Estimated by a model fitted to DFT

Y₅Si₃ (0001)/antimony telluride (0001) | ML-estimated r2SCAN+rVV10 (remark: this method failed a lab check: work of separation) | work of separation: 2.18 J m⁻²
Co₂FeAl (100)/NdHg (111) | ML-estimated r2SCAN+rVV10 | work of separation: 2.95 J m⁻²
zirconium monosulfide (001)/palladium disulfide (001) | ML-estimated r2SCAN+rVV10 (remark: this method failed a lab check: work of separation) | work of separation: 0.52 J m⁻²
HfSiS (001)/titanium monoselenide (101̄0) | ML-estimated r2SCAN+rVV10 | work of separation: 0.84 J m⁻²